# Properties predicted by machine learning for known or invented materials (not calculations)

C2H4NaO6P (space group P21/m) was studied in ML-r²SCAN+rVV10, where its density-of-states mass of conduction electrons equals 7.9 m_0.
Bi3Br3In2Rb4Se4Te8 (space group P3m1) was studied in ML-r²SCAN+rVV10, where its density-of-states mass of conduction electrons equals 0.52 m_0.
Ba2SrCo2O6 (space group Cmcm) was studied in ML-r²SCAN+U, where its density-of-states mass of conduction electrons equals 7.2 m_0.
AlCd2CsMo2S9 (space group P21/c) was studied in ML-r²SCAN+rVV10, where its density-of-states mass of conduction electrons equals 6.1 m_0.
BeGa6Hg4S8 (space group R3m) was studied in ML-r²SCAN+rVV10, where its density-of-states mass of conduction electrons equals 0.27 m_0.
Within ML-r2SCAN, InO6Pb2Sb (space group C2/m) is found to have a density-of-states mass of conduction electrons of 0.46 m_0.
Ca4O9Ta2 (space group P-3c1) was studied in ML-r²SCAN+U, where its density-of-states mass of conduction electrons equals 3.2 m_0.
S12H17ClFSeO (space group P21) was studied in ML-r²SCAN+rVV10, where its density-of-states mass of conduction electrons equals 6.3 m_0.
FeO3Zr (space group Pnma) was studied in ML-r²SCAN+U, where its density-of-states mass of conduction electrons equals 3.7 m_0.
Within ML-r2SCAN, BaF9Rb3Zn2 (space group P-3m1) is found to have a density-of-states mass of conduction electrons of 0.49 m_0.
Within ML-r²SCAN+rVV10, Cl5GaNa4 (space group P42/nmc) is found to have a density-of-states mass of conduction electrons of 1.77 m_0.
Within ML-r2SCAN, Al4Co2O9 (space group P-3) is found to have a density-of-states mass of conduction electrons of 12.5 m_0.